Properties predicted by machine learning for known or invented materials

ML-r2SCAN+rVV10 run on Hg8Zn15NbSe16S8 (P1) finished: bulk modulus = 61 GPa
ML-r²SCAN run on Hf10Nb2Ru5Rh3 (P21) finished: bulk modulus = 189 GPa